Estimates for ideal, clean interfaces

estimated r2SCAN+rVV10 run on F-43m ZnS(100)/Fm-3m MnSe(100) interface finished: W_sep = 0.98 J m⁻²
estimated r2SCAN+rVV10 run on P42/mnm TaO2(110)/R-3m CaCN2(01-12) interface (remark: this method failed a lab check: work of separation) finished: W_sep = 1.2 J m⁻²
estimated r2SCAN+rVV10 run on I4/mcm Zr2Ni(211)/Im-3m V(100) interface finished: W_sep = 4.24 J m⁻²
estimated r2SCAN+rVV10 run on P6/mmm MgB2(0001)/P63/mmc WS2(0001) interface (remark: this method failed a lab check: work of separation) finished: W_sep = 0.81 J m⁻²
estimated r2SCAN+rVV10 run on Pmmn Ag3Sn(100)/P4/mbm Mo3B2(100) interface finished: W_sep = 2.75 J m⁻²
estimated r2SCAN+rVV10 run on P63/mmc V2AlC(0001)/Pm-3m Cu3Au(110) interface finished: W_sep = 3.8 J m⁻²
estimated r2SCAN+rVV10 run on Pm-3m TaIr3(100)/Pm-3m ScF3(110) interface (remark: this method failed a lab check: work of separation) finished: W_sep = 1.46 J m⁻²
estimated r2SCAN+rVV10 run on I4/mmm TiAl3(101)/P6/mmm LaZn5(10-10) interface finished: W_sep = 2.76 J m⁻²
estimated r2SCAN+rVV10 run on F-43m BP(111)B/P63mc ZnO(0001)B interface finished: W_sep = 2.35 J m⁻²
estimated r2SCAN+rVV10 run on Cmcm Pd3S(111)/I4/mmm Sm2O2Te(103) interface (remark: this method failed a lab check: work of separation) finished: W_sep = 1.54 J m⁻²
estimated r2SCAN+rVV10 run on Fm-3m Ir(110)/Pbcn V2C(110) interface finished: W_sep = 6.95 J m⁻²
estimated r2SCAN+rVV10 run on Cmmm Nb5B6(010) on P-421c Pd4S(001) finished: W_sep = 5.01 J m⁻²
estimated r2SCAN+rVV10 run on P21/m Ir4Si5(001)/Cmcm CaSO4(001) interface (remark: this method failed a lab check: work of separation) finished: W_sep = 0.64 J m⁻²
estimated r2SCAN+rVV10 run on P63/m Nb3Te4(10-10) on R3m RbIO3(11-20) (remark: this method failed a lab check: work of separation) finished: W_sep = 1.45 J m⁻²
estimated r2SCAN+rVV10 run on Pm-3m Na3OCl(100)/I4/mmm OsAl2(001) interface finished: W_sep = 2.4 J m⁻²
estimated r2SCAN+rVV10 run on Im-3m V(110)/Ibam SiSe2(010) interface (remark: this method failed a lab check: work of separation) finished: W_sep = 2.64 J m⁻²